MnCoAu₄ (I422, tetragonal) | ML-r2SCAN | estimated energy gap: 0.00 eV